Machine-learning estimates, not calculations

When Sr_Ga–Nᵢ in alpha-gallium nitride is calculated with estimated DFT-HSE06 (remark: shallow levels aren't counted), the transition level above valence band (+2/+1) is 0.92 eV.
When Mg_Si–Cᵢ in sinoite (disilicon dinitride oxide) is calculated with ML-estimated DFT-HSE06, the binding energy (positive if they attract) (Fermi level at the valence band's top) is 1.77 eV.
When Ti on Hf's site next to interstitial H in HfO2 (space group Pca21) is calculated with estimated DFT-HSE06 (remark: shallow levels aren't counted), the transition level above valence band (-2/-3) is 5.26 eV.
We ran surrogate DFT-HSE06 on Sc_Si–Hᵢ in quartz (silica) (space group P3₂21, trigonal) and found that its binding energy (positive if they attract) (Sc_Si(-1) + H_i(-1) → Sc_Si–H_i(-2)) is -0.54 eV.
We ran estimated DFT-HSE06 on Na_La–Y_La in hexagonal lanthana (space group P-3m1, trigonal) (remark: shallow levels aren't counted) and found that its transition level above valence band (0/-2) is 1.21 eV.
We ran ML-predicted DFT-HSE06 on F_O–Lu_Be in wurtzite beryllium oxide (remark: shallow levels aren't counted) and found that its transition level above valence band (-2/-3) is 9.36 eV.
When Cl_Si–Cuᵢ in 4H-silicon carbide (space group P6₃mc, hexagonal) is calculated with ML-estimated DFT-HSE06, the binding energy (positive if they attract) (Fermi level at the conduction band's bottom) is 1.74 eV.
When Nb_B–Nb_B in cubic boron nitride is calculated with ML-predicted DFT-HSE06, the binding energy (positive if they attract) (Nb_B(+1) + Nb_B(+2) → Nb_B–Nb_B(+3)) is -0.55 eV.
When interstitial Mo (Moᵢ) diffusion in tetragonal zirconium dioxide (net charge 0) is calculated with surrogate DFT-HSE06, the migration barrier is 1.94 eV.
When Mn migration by the interstitial mechanism in MgO (space group Fm-3m) (rock-salt, charge +3) is calculated with estimated DFT-r2SCAN, the migration barrier is 0.95 eV.
We ran surrogate DFT-HSE06 on Re_Ga–Kᵢ in CuAu-I ordered In₀.₅Ga₀.₅As (ordered alloy structure) and found that its binding energy (positive if they attract) (between neutral defects) is 0.17 eV.
When N_Te–Fᵢ in zinc telluride (space group F-43m, cubic) is calculated with ML-estimated DFT-HSE06 (remark: shallow levels aren't counted), the transition level above valence band (0/-2) is 0.78 eV.
When vacancy-mediated N diffusion on the Si sublattice in diamond-cubic silicon (doubly positive) is calculated with ML-predicted DFT-r2SCAN, the migration barrier is 2.79 eV.
We ran ML-estimated DFT-HSE06 on N_P–Liᵢ in cubic gallium phosphide and found that its binding energy (positive if they attract) (Fermi level at the conduction band's bottom) is 0.18 eV.
We ran ML-estimated DFT-HSE06 on O on P's site next to Zr on In's site in zinc-blende InP (space group F-43m) and found that its binding energy (positive if they attract) (Fermi level at the conduction band's bottom) is 0.65 eV.
We ran ML-DFT-HSE06 on Te_Ge–Te_Ge in germanium-I and found that its binding energy (positive if they attract) (between neutral defects) is -0.13 eV.